Estimates for ideal, clean interfaces

Hf₃Te₂(001) deposited on LiC(011); ML-r2SCAN+rVV10 (remark: this method failed a lab check: work of separation); work of separation: 0.33 J/m²
TiH₂(101) deposited on Cu₃Ge(100); ML-r2SCAN+rVV10; work of separation: 1.95 J/m²
P4/nmm LaCuOS(102) on Pbam Bi2Al4O9(010); ML-r2SCAN+rVV10; work of separation: 0.42 J/m²
Li₂S(110) deposited on Pb₂ZrTiO₆(110) [perovskite (100)]; ML-r2SCAN+rVV10; work of separation: 0.9 J/m²
Co(0001) on top of HfSi₂(111); ML-r2SCAN+rVV10 (remark: this method has passed no lab check, and failed one on pairs that react); work of separation: 3.77 J/m²
cubic CdSe(110) deposited on CdSnP₂(101); ML-r2SCAN+rVV10; work of separation: 0.75 J/m²
MgAg(100) deposited on LiTa₃O₈(110); ML-r2SCAN+rVV10 (remark: this method failed a lab check: work of separation); work of separation: 0.98 J/m²
Pm-3n V3Si(110) on Pm-3m NdHg(111); ML-r2SCAN+rVV10; work of separation: 3.17 J/m²
P4132 Mo3Al2C(100) on P6/mmm YSi2(11-20); ML-r2SCAN+rVV10; work of separation: 2.75 J/m²
P-3m1 Co2AlSi2(01-11) on F-43m GaP(110); ML-r2SCAN+rVV10 (remark: this method failed a lab check: work of separation); work of separation: 1.51 J/m²
NbTe₂(201̄) deposited on YB₆(111); ML-r2SCAN+rVV10; work of separation: 0.58 J/m²
V₅Si₃(100) deposited on AgLaOS(001); ML-r2SCAN+rVV10 (remark: this method failed a lab check: work of separation); work of separation: 2.88 J/m²
I-42m NiSi3P4(100) on Fm-3m BaS(100); ML-r2SCAN+rVV10; work of separation: 0.38 J/m²
Cu(111) deposited on Rb₂P₃(111); ML-r2SCAN+rVV10 (remark: this method failed a lab check: work of separation); work of separation: 0.89 J/m²
Sm(0001) deposited on VH₂(111); ML-r2SCAN+rVV10; work of separation: 2.27 J/m²
TlCl(100) deposited on MoO₃(100); ML-r2SCAN+rVV10; work of separation: 0.25 J/m²
PtSi(101) deposited on Bi₄Se₃(0001); ML-r2SCAN+rVV10; work of separation: 1.06 J/m²
YSe(100) deposited on SrGa₄O₇(110); ML-r2SCAN+rVV10 (remark: this method failed a lab check: work of separation); work of separation: 1.63 J/m²
tetragonal HfO₂(101) deposited on NiCl₂(0001); ML-r2SCAN+rVV10; work of separation: 0.35 J/m²
Nb(100) deposited on RuAl₂(111); ML-r2SCAN+rVV10 (remark: this method failed a lab check: work of separation); work of separation: 3.77 J/m²
I4/mmm TiAl3(112) on R-3m Sr2NI(10-14); ML-r2SCAN+rVV10 (remark: this method failed a lab check: work of separation); work of separation: 0.85 J/m²
Pb(001) on N-ended Ta2N(11−21) (ε-Fe2N structure); ML-r2SCAN+rVV10 (remark: this method has passed no lab check, and failed one on pairs that react); work of separation: 0.96 J/m²
AlInN₂(100) [wurtzite (11-20)] deposited on KMgF₃(110); ML-r2SCAN+rVV10; work of separation: 1.47 J/m²
P4/mmm NbRu(110) on Cmcm HfTe5(021); ML-r2SCAN+rVV10; work of separation: 2.19 J/m²